Properties predicted by machine learning for known or invented materials (not first-principles results)

ML-HSE gives amorphous Ge20Si15Ga5Te60 (remark: a learned potential made the glass) a predicted bandgap energy with band tails omitted of 1.5 eV. ML-HSE gives BaGe₃O₈ (Pc) a predicted band gap of 4.5 eV. ML-r²SCAN+rVV10 with HSE06 band edges gives the Ru (0001)/LaAsTe (001) interface (remark: this method failed a lab check) a φ_Bn of 0.0 eV. ML-HSE gives the (10-1) surface of BaCrWO6 (C2) (from the bulk band edges) an ionization potential (IP) of 7.1 eV. ML-HSE06 + spin-orbit coupling gives AlAs/CdS0.25Se0.75 on GaAs(110) (remark: this method failed a lab check) a CBO (CdS₀.₂₅Se₀.₇₅ − AlAs) of -0.9 eV. ML-r²SCAN+rVV10 with HSE06 band edges gives a Zn (0001) contact to ML MoS₂ (remark: this method failed a lab check) a φ_Bn of 0.4 eV. ML-r²SCAN+rVV10 predicts that the (116) surface of Cd₅In₂Te₈ (I4̄m2) (from the bulk band edges) has an ionization potential (IP) of 5.5 eV. ML-r²SCAN+rVV10 with HSE06 band edges predicts that a PdTe₂ contact to ML MoSSe (S side down) (remark: this method failed a lab check) has a φ_Bn of 0.5 eV.